Estimates for ideal, clean interfaces

face-centered cubic Pd(110)/cubic Ca(100) was studied in surrogate r2SCAN+rVV10, where its work per unit area to separate the interface into two free surfaces equals 3.74 J m-2.

Within surrogate r2SCAN+rVV10, H-phase Ti2AlN(0001)/cubic ScN(100) (remark: this method failed a lab check: work of separation) is found to have a work per unit area to separate the interface into two free surfaces of 2.19 J m-2.

Within surrogate r2SCAN+rVV10, Pm-3m NdHg(110) on Cmce Ga(111) is found to have a work per unit area to separate the interface into two free surfaces of 1.88 J m-2.

Within surrogate r2SCAN+rVV10, cubic TiIr3(111)/anti-ThCr2Si2-type Gd2BiO2(001) is found to have a work per unit area to separate the interface into two free surfaces of 3.4 J m-2.

Within surrogate r2SCAN+rVV10, face-centered cubic Pb(100)/cubic Cu3Au(100) is found to have a work per unit area to separate the interface into two free surfaces of 1.96 J m-2.

Within surrogate r2SCAN+rVV10, B1 LuN(100)/cubic antiperovskite K3OI(100) is found to have a work per unit area to separate the interface into two free surfaces of 0.91 J m-2.

Within surrogate r2SCAN+rVV10, the Zr-terminated 211 MAX-structured Zr2SnC(0001)–Ir(111) interface (remark: this method has passed no lab check, and failed one on pairs that react) is found to have a reversible work per unit area to separate the interface into two free surfaces of 5.63 J m-2.

Within surrogate r2SCAN+rVV10, Pm-3m VRh3(100) on I-42d CaGeN2(001) (remark: this method failed a lab check: work of separation) is found to have a work per unit area to separate the interface into two free surfaces of 3.34 J m-2.

α-Ga(001)/TiO2(100) (P42/mnm) was studied in surrogate r2SCAN+rVV10 (remark: this method failed a lab check: work of separation), where its work per unit area to separate the interface into two free surfaces equals 0.47 J m-2.

orthorhombic BaCl2(100)/orthorhombic PbCl2(100) was studied in surrogate r2SCAN+rVV10, where its work per unit area to separate the interface into two free surfaces equals 0.46 J m-2.

Within surrogate r2SCAN+rVV10, α-Co2Si(101)/face-centered cubic Pd(100) is found to have a work per unit area to separate the interface into two free surfaces of 4.3 J m-2.

Within surrogate r2SCAN+rVV10, tetragonal NbTe4(100)/body-centered cubic Na(110) is found to have a work per unit area to separate the interface into two free surfaces of 1.16 J m-2.

Within surrogate r2SCAN+rVV10, the molybdite-structured MoO3(100)–In(101) interface (remark: this method failed a lab check: a work of adhesion's change between two substrates) is found to have a reversible work per unit area to separate the interface into two free surfaces of 0.78 J m-2.

orthorhombic YSi(001)/CuAu-type NbIr(101) was studied in surrogate r2SCAN+rVV10, where its work per unit area to separate the interface into two free surfaces equals 2.83 J m-2.

Within surrogate r2SCAN+rVV10, tetragonal Co2B(101)/cubic TmAu(100) is found to have a work per unit area to separate the interface into two free surfaces of 3.76 J m-2.

Within surrogate r2SCAN+rVV10, tetragonal CuAu(001)/cubic NaCl(100) (remark: this method failed a lab check: work of separation) is found to have a work per unit area to separate the interface into two free surfaces of 0.51 J m-2.

Within surrogate r2SCAN+rVV10, P4/nmm NdOBr(001) on Im-3 IrAs3(100) is found to have a work per unit area to separate the interface into two free surfaces of 0.29 J m-2.

Within surrogate r2SCAN+rVV10, body-centered cubic Li(100)/tetragonal Zr3Si(100) is found to have a work per unit area to separate the interface into two free surfaces of 1.81 J m-2.

Within surrogate r2SCAN+rVV10, cubic MgPd(110)/rutile-type RuO2(100) is found to have a work per unit area to separate the interface into two free surfaces of 2.96 J m-2.

trigonal Ti2O(01-11)/antifluorite Rh2P(100) was studied in surrogate r2SCAN+rVV10, where its work per unit area to separate the interface into two free surfaces equals 4.64 J m-2.

F-43m CdS(110) on F-43m TiNiSn(110) was studied in surrogate r2SCAN+rVV10, where its work per unit area to separate the interface into two free surfaces equals 2.1 J m-2.

cubic BaNbO3(100)/tetragonal CuAlSe2(110) was studied in surrogate r2SCAN+rVV10 (remark: this method failed a lab check: work of separation), where its work per unit area to separate the interface into two free surfaces equals 0.99 J m-2.

Within surrogate r2SCAN+rVV10, the Fe2P-structured Pd2Si(0001)–Co(0001) interface (remark: this method has passed no lab check, and failed one on pairs that react) is found to have a reversible work per unit area to separate the interface into two free surfaces of 3.33 J m-2.

cubic PdCu3(111)/TiSi2(001) (Cmcm) was studied in surrogate r2SCAN+rVV10, where its work per unit area to separate the interface into two free surfaces equals 3.24 J m-2.